# A fitted model's guesses for known or invented materials (not first-principles results)

* CrO$_{6}$TiZr (P4$_{2}$nm): ML-HSE06 formation enthalpy -2.8 eV/atom
* AgCa$_{3}$Cs$_{3}$I$_{4}$Sn (P$\bar{6}$m2): ML-r²SCAN+D4 formation enthalpy -1.2 eV/atom
* KNb(SeO4)2 (P-3): ML-r²SCAN+U formation enthalpy -1.6 eV/atom
* Rb$_{2}$S$_{2}$SeSnTeZn (Cm): ML-r²SCANh formation enthalpy -1.0 eV/atom
* C$_{8}$H$_{8}$Br$_{2}$O$_{2}$ (Pm$\bar{3}$m): ML-r²SCAN+rVV10 formation enthalpy -0.2 eV/atom
* Au$_{13}$Cu$_{3}$ (Amm2): ML-r2SCAN formation enthalpy 0.0 eV/atom
* Ge$_{2}$Pd$_{9}$Pt$_{2}$Zn$_{4}$ (Fmm2): ML-OFR2 formation enthalpy -0.5 eV/atom
* Ca$_{3}$Zn$_{2}$Zr$_{4}$ (Ia$\bar{3}$): ML-r2SCAN formation enthalpy 0.0 eV/atom
* Ge$_{3}$Ir$_{2}$O$_{18}$Ta$_{4}$ (P2$_{1}$/c): ML-r2SCAN formation enthalpy -2.2 eV/atom
* RuS$_{12}$Ta$_{11}$ (R32): ML-r2SCAN formation enthalpy -1.0 eV/atom
* Au$_{4}$FeGa$_{9}$Ir$_{2}$Sr$_{3}$ (F$\bar{4}$3m): ML-r2SCAN formation enthalpy -0.4 eV/atom
* AgGa$_{2}$Mg$_{4}$Mn$_{2}$Pt$_{2}$Zr$_{2}$ (Cm): ML-r2SCAN formation enthalpy -0.5 eV/atom